Predictions of a model fitted to DFT for real and hypothetical materials.

Within ML-r2SCAN, the (310) surface of Hf3TaN2 (#63) is found to have a work function of 3.76 eV.

amorphous B58Ga42 oxide was studied in ML-r²SCAN+rVV10 (remark: a learned potential made the glass), where its ρ equals 3.31 g/cm^3.

Within ML-r²SCAN on a learned potential's paths, Te_i diffusion in Sn2Te5 (#160) (path: the easiest) is found to have an Em of 0.31 eV.

The (101) surface of SrSc2S4 (#62) (from the bulk band edges) was studied in ML-HSE06, where its E_vac − E_VBM equals 6.61 eV.

As4P10Se86 glass (at.%) was studied in ML-r²SCAN+rVV10 (remark: a learned potential made the glass), where its ρ equals 4.06 g/cm^3.

Within ML-HSE06+SOC, the interface of In0.0625Al0.9375As0.0625P0.9375 with In0.4375Al0.5625As0.5P0.5 (substrate: In0.0625Al0.9375P(001)) (remark: this method failed a lab check) is found to have a conduction-band edge of the second layer above that of the first layer of 0.13 eV.

Within ML-r²SCAN+rVV10, the Co(10-10)–monolayer α-In2Se3 (octahedral In down) interface is found to have a Wad (unrelaxed) of 3.11 J/m^2.

Within ML-r²SCAN+rVV10, the (10-13) surface of CsTbO2 (P63/mmc) (remark: 4f levels left out) is found to have an E_vac − E_VBM of 3.02 eV.

amorphous Si59Mg41 oxynitride with 40% N was studied in ML-r2SCAN (remark: a learned potential made the glass), where its estimated band gap including tail states equals 3.23 eV.

Within ML-r²SCAN+rVV10 with HSE06 band edges, the KCl(100)/BaMg2Bi2(0001) interface is found to have a valence-band edge of the film above that of the substrate of -5.18 eV.

An O_i center in Mg3ZnO4 (#47) (at the chemical potential limit most favorable to the defect) was studied in ML-r²SCAN with HSE06 band edges (remark: further charges may be stable), where its midgap formation energy equals 3.51 eV.

Within ML-r²SCAN+rVV10 with HSE06 band edges, the Ti2CCl2–monolayer MoSi2N4 interface (remark: this method failed a lab check) is found to have a Schottky barrier Φn of 1.36 eV.

The (314) surface of Hf4MoIr3 (I4/mmm) was studied in ML-r2SCAN, where its surface formation energy equals 2.50 J/m^2.

Within ML-r²SCAN+rVV10, the (100) surface of Zr6CoC4N14 (#1) is found to have an E_vac − E_VBM of 4.94 eV.

Within ML-r²SCAN+rVV10, Cs2Dy2SeS3 (#156) is found to have a me* of 0.50 mₑ.

In0.25Ga0.75As/In0.3125Ga0.6875Sb on GaSb(001) was studied in ML-HSE06+SOC (remark: this method failed a lab check), where its valence-band edge of the first layer above that of the second layer equals -0.42 eV.

the MnB–4H-SiC(0001) interface was studied in ML-r2SCAN, where its specific interface energy γi equals 3.47 J/m^2.

Within ML-r²SCAN+rVV10, KIn2Bi (I4/mmm) is found to have a bulk modulus B0 of 26.5 GPa.

Within ML-r2SCAN, a neutral V_O center in SrCaHf2O6 (#1) (O-rich growth conditions) is found to have a defect formation enthalpy ΔHf of 7.04 eV.

TlCoUS3 (Cmcm) was studied in ML-r2SCAN (remark: without LO-TO splitting), where its highest phonon wavenumber at q = 0 (without LO–TO splitting) equals 323 cm^-1.

Within an ML model of a learned potential, (La2O3)0.504(SiO2)0.331(SrO)0.165 glass is found to have a ρ of 5.34 g/cm^3.

Within ML-r2SCAN, Cd2(PO4)F (#15) is found to have a hole effective mass mp* of 3.04 mₑ.

Within ML-r²SCAN+rVV10 with HSE06 band edges, the Al4CO4(110)/Nd2O3(01-11) interface (remark: 4f levels left out) is found to have a valence-band edge of the film above that of the substrate of 0.31 eV.

Hf3MnO6 (#36) (temperature: 300 K) was studied in ML-r²SCAN+U, where its lattice thermal conductivity κ_pure of isotopically pure material equals 5.1 W/mK.